Surrogate-model predictions

Compound	Case	Functional	Remark	Result
monoclinic ZrO2	Na at a site normally held by Zr paired with the Cl_O substitutional defect at nearest-neighbour distance	ML-estimated HSE06	shallow levels aren't counted	transition level below conduction band (+2/0) 4.45 eV
α-quartz SiO2	1NN complex of C at an interstitial site with an empty O lattice site	estimated HSE06	shallow levels aren't counted	transition level below conduction band (+2/+1) 5.4 eV
alpha-Al2O3	Be on Al's site next to Zr on Al's site	ML-HSE06	shallow levels aren't counted	CBM-referenced depth of ε(-1/-2) 0.33 eV
tetragonal SrTiO3	Se substituting for O paired with a single Sc atom replacing Ti at nearest-neighbour distance	ML-HSE06	shallow levels aren't counted	energy of the +1/-1 transition below the conduction band bottom 2.01 eV